Estimates, from a fitted model

# ML-estimated E_g [eV]; ML-estimated formation enthalpy [eV/at.]; ML-estimated atomic volume Ω [Å³]; ML-estimated Debye temperature Θ_D [kelvins]; ML-estimated melting point [kelvins]
Ba3Ga2As4: 1.05, -1.00, 29.6, 230, 1456
KBiZn2O3Cl2: 3.89, -1.65, 20.8, 220, 1029
NaNbGa0.0008Sc0.0068O3: 3.48, -2.71, 12.03, 490, 1589
BaCu2Ge0.69Sn0.31Se4: 1.73, -0.84, 25.3, 230, 1136
K0.9Na0.1InO2: 3.89, -1.89, 14.30, 410, 1752
Eu2S3: 1.69, -2.18, 22.3, 260, 1834
orthorhombic Sn0.5Ge0.5Se (Pnma): 0.99, -0.39, 24.8, 200, 879
NaP0.95As0.05O3: 6.49, -2.49, 12.95, 440, 952
Cs4Ge3B6O17: 5.51, -2.42, 14.51, 370, 1219
EuGeCN2Cl2: 3.33, -1.03, 21.4, 210, 748
LaY3S6: 2.36, -2.40, 23.5, 310, 1884
Sn0.9Mn0.1Sb4Te7: 0.31, -0.18, 31.8, 170, 819
K5Sn0.7Ge0.3P3: 1.29, -0.54, 31.1, 220, 976
Lu0.4Ga0.6PO4: 6.39, -2.82, 11.54, 490, 1505
Ba0.9Cd0.1ZrS3: 1.81, -2.04, 24.6, 290, 1701
Cs2SeI6: 1.30, -0.77, 42.6, 100, 714